Machine-learning estimates, not calculations

tetragonal CuInSe2(101) on tetragonal MgH2(110) / surrogate r²SCAN+rVV10 / work of separation: 0.87 J/m²
monoclinic Li3TaO4(001) on orthorhombic Ba2PdF6(100) / surrogate r²SCAN+rVV10 / work of separation: 1.09 J/m²
Pnnm CuSe2(101) on P4/nmm BaHBr(001) / surrogate r²SCAN+rVV10 (remark: this method failed a lab check: work of separation) / work of separation: 0.45 J/m²
NiAs-type RhTe(10-10) on TiO2(112) [I4_1/amd] / surrogate r²SCAN+rVV10 (remark: this method failed a lab check: work of separation) / work of separation: 0.26 J/m²
trigonal ZrSe2(0001) on tetragonal Sr4As2O(001) / surrogate r²SCAN+rVV10 / work of separation: 0.64 J/m²
cubic RbBr(100) on SiO2(001) [P4_12_12] / surrogate r²SCAN+rVV10 / work of separation: 1.19 J/m²
cubic Laves phase HfMo2(110) on B2 ThTe(110) / surrogate r²SCAN+rVV10 / work of separation: 3.05 J/m²
face-centered cubic Pb(100) on chalcopyrite AgGaTe2(110) / surrogate r²SCAN+rVV10 (remark: this method failed a lab check: work of separation) / work of separation: 0.5 J/m²
orthorhombic TaNi3(001) on hexagonal Co(10-10) / surrogate r²SCAN+rVV10 / work of separation: 5.06 J/m²
hexagonal MoN(11-20) on cubic SrHg(110) / surrogate r²SCAN+rVV10 / work of separation: 2.04 J/m²
orthorhombic CaAg(001) on tetragonal Cu2CdSiTe4(001) / surrogate r²SCAN+rVV10 (remark: this method failed a lab check: work of separation) / work of separation: 1.33 J/m²
tetragonal Hf5Te4(110) on hexagonal close-packed Os(0001) / surrogate r²SCAN+rVV10 / work of separation: 2.56 J/m²